Within ML-r²SCAN with HSE06 band edges, Zn on B's site in BP (P63mc) (in the growth that favours it most) (remark: further charges may be stable) is found to have a formation energy with Fermi level in mid gap of 1.80 eV.
CsCuGeS4 (P42/mnm) was studied in ML-HSEsol, where its static dielectric constant equals 6.04.
the interface of β-Al₁.₂₅In₀.₂₅Ga₀.₅O₃ with β-(AlₓGa₁₋ₓ)₂O₃ (x = 0.625), pseudomorphic on β-In₀.₅Ga₁.₅O₃(001) was studied in an ML model of a dielectric-dependent hybrid+SOC (remark: this method failed a lab check), where its hole barrier from the first layer into the second equals -0.01 eV.
Within ML-r²SCAN, a film of MgY on AlN (0001) is found to have an interface energy of 1.05 J/m².
Within ML-r²SCAN+rVV10, a (1 1 3̄)-oriented Li₂Ca₆Mg₃ZrS₁₂ surface (Cm) is found to have a surface energy of 0.65 J/m².
amorphous Al49Ti40Ta11 oxide was studied in an ML model of a learned potential, where its density equals 4.23 g/cm³.
BaSn0.25Ti0.75O3/PbTiO3 on PbSnO3(001) was studied in an ML model of a dielectric-dependent hybrid+SOC (remark: this method failed a lab check), where its hole barrier from the first layer into the second equals -1.07 eV.
Within ML-r²SCAN, the (10-14) surface of Gd2Cu2Al (R-3m) is found to have a work function of 3.21 eV.